Estimated by a model fitted to DFT

{"compound": "zircon-type ZrSiO4", "system": "hafnium on the zirconium site neighboring gallium on the oxygen site", "method": "ML-HSE06 hybrid DFT", "binding energy of the complex for neutral pair from neutral constituents (isolated defects minus complex) [eV]": 0.35}
{"compound": "GaAs", "system": "oxygen on the arsenic site neighboring calcium on the gallium site", "method": "ML-predicted HSE06 hybrid DFT", "binding energy of the complex for Ca_Ga′ + O_As′ -> (Ca_Ga–O_As)′′ (isolated defects minus complex) [eV]": 0.98}
{"compound": "o-HfO2", "space_group": "Pca21", "system": "indium on the hafnium site neighboring bromine on the oxygen site", "method": "ML-HSE06 hybrid DFT", "binding energy of the complex for n-type limit, E_F = E_c (isolated defects minus complex) [eV]": 0.56}
{"compound": "ordered Hf0.5Zr0.5O2", "space_group": "Pc", "system": "hydrogen interstitial neighboring silver on the hafnium site, ordered alloy", "method": "ML-predicted HSE06 hybrid DFT", "binding energy of the complex for Ag_Hf′′ + H_i^• -> (Ag_Hf–H_i)′ (isolated defects minus complex) [eV]": 0.91}
{"compound": "InGaZnO4", "space_group": "P2/m", "system": "Ga on Zn's site next to interstitial H, an ordered alloy", "method": "estimated HSE06 hybrid DFT", "binding energy of the complex for E_F = E_v + E_g/2 (isolated defects minus complex) [eV]": -0.49}
{"compound": "AlN", "system": "sodium interstitial neighboring zirconium on the aluminum site", "method": "ML-estimated HSE06 hybrid DFT", "binding energy of the complex for Zr_Al^• + Na_i^• -> (Zr_Al–Na_i)^•• (isolated defects minus complex) [eV]": -0.4}
{"compound": "4H-SiC", "system": "silicon-on-carbon antisite defect neighboring hafnium on the carbon site", "method": "surrogate HSE06 hybrid DFT", "binding energy of the complex for Hf_C^•• + Si_C^• -> (Hf_C–Si_C)^••• (isolated defects minus complex) [eV]": 0.67}
{"compound": "GaP", "system": "fluorine interstitial neighboring nitrogen on the phosphorus site", "method": "ML-predicted HSE06 hybrid DFT", "binding energy of the complex for E_F = E_v + E_g/2 (isolated defects minus complex) [eV]": 0.31}
{"compound": "bixbyite In2O3", "system": "zinc on the indium site neighboring iron on the indium site", "method": "estimated HSE06 hybrid DFT", "binding energy of the complex for neutral pair from neutral constituents (isolated defects minus complex) [eV]": 0.45}
{"compound": "Si", "system": "chlorine interstitial neighboring indium on a lattice site", "method": "ML-estimated HSE06 hybrid DFT", "binding energy of the complex for p-type limit, E_F = E_v (isolated defects minus complex) [eV]": 0.59}
{"compound": "ZnO", "system": "titanium on the zinc site neighboring sodium on the zinc site", "method": "estimated HSE06 hybrid DFT", "binding energy of the complex for Na_Zn′ + Ti_Zn^•• -> (Na_Zn–Ti_Zn)^• (isolated defects minus complex) [eV]": 1.13}
{"compound": "rutile SnO2", "system": "phosphorus on the tin site neighboring indium on the tin site", "method": "surrogate HSE06 hybrid DFT", "binding energy of the complex for In_Sn^× + P_Sn^• -> (In_Sn–P_Sn)^• (isolated defects minus complex) [eV]": 0.63}
{"compound": "alpha-quartz SiO2", "system": "sulfur on the oxygen site neighboring lithium on the silicon site", "method": "surrogate HSE06 hybrid DFT", "binding energy of the complex for E_F = E_v + E_g/2 (isolated defects minus complex) [eV]": 3.84}
{"compound": "wurtzite GaN", "space_group": "P63mc", "system": "Be on Ga's site next to interstitial H", "method": "estimated HSE06 hybrid DFT", "binding energy of the complex for n-type limit, E_F = E_c (isolated defects minus complex) [eV]": 0.91}
{"compound": "CuAu-I ordered In0.5Ga0.5As", "system": "chromium interstitial neighboring niobium on the indium site, ordered alloy", "method": "ML-estimated HSE06 hybrid DFT", "binding energy of the complex for neutral pair from neutral constituents (isolated defects minus complex) [eV]": 0.49}
{"compound": "fluorite CeO2", "system": "phosphorus on the cerium site neighboring aluminum on the cerium site", "method": "ML-HSE06 hybrid DFT", "binding energy of the complex for Al_Ce^• + P_Ce^• -> (Al_Ce–P_Ce)^•• (isolated defects minus complex) [eV]": 0.78}